At the ML-DFT-r2SCAN level, YMg29Ta14Cu32 (R3) shows a width of hyperbolic range of 0.000 eV.